Surrogate-model predictions

[estimated HSE06] α-aluminium oxide, Li(Al)–Li(Al) pair (remark: shallow levels aren't counted): (0/1-) thermodynamic transition level above the valence band edge = 1.51 eV
[ML-HSE06] hafnium zirconate (space group Pc), Hf(i)–P(Hf) pair, an ordered alloy: binding energy Eb (P(Hf)^{1-} + Hf(i)^{2+} → (P(Hf)–Hf(i))^{1+}, positive means attraction) = 2.91 eV
[ML-HSE06] bixbyite In2O3 (space group Ia-3), Li on In's site next to interstitial O: binding energy Eb (Li(In)^{1-} + O(i)^{0} → (Li(In)–O(i))^{1-}, positive means attraction) = 1.55 eV
[surrogate HSE06] 4H-carborundum, Cl(C)–As(C) pair: binding energy Eb (neutral defects, positive means attraction) = 0.59 eV
[ML-estimated HSE06] 2H-tungsten(IV) selenide, Zn(W)–P(Se) pair (remark: shallow levels aren't counted): (1-/2-) thermodynamic transition level above the valence band edge = 0.99 eV
[surrogate r2SCAN] Y3Al5O12 (space group Ia-3d), Se migration by the vacancy mechanism, garnet, on O's site, paired with a vacancy of O, charge 0: migration barrier = 3.7 eV
[ML-estimated HSE06] ferroelectric orthorhombic hafnium dioxide, Vac(Hf)–W(Hf) pair (remark: shallow levels aren't counted): (1+/0) thermodynamic transition level above the valence band edge = 1.54 eV
[ML-estimated r2SCAN] β-gallia, diffusion of gallium-site sodium via gallium vacancies, 5- charge state: migration barrier = 1.89 eV
[estimated HSE06] h-BN (space group P63/mmc), C on B's site next to Zr on B's site: binding energy Eb (C(B)^{1+} + Zr(B)^{1+} → (C(B)–Zr(B))^{2+}, positive means attraction) = -0.36 eV
[ML-predicted HSE06] w-aluminium nitride, Ca(Al)–As(N) pair (remark: shallow levels aren't counted): (4+/3+) thermodynamic transition level below the conduction band edge = 5.1 eV
[ML-HSE06] cubic Y2O3, Mn on Y's site next to Na on Y's site: binding energy Eb (Mn(Y)^{1-} + Na(Y)^{2-} → (Mn(Y)–Na(Y))^{3-}, positive means attraction) = -0.39 eV
[ML-HSE06] β-trisilicon tetranitride (space group P63/m), K(Si)–Hf(Si) pair: binding energy Eb (Hf(Si)^{0} + K(Si)^{3-} → (Hf(Si)–K(Si))^{3-}, positive means attraction) = 0.43 eV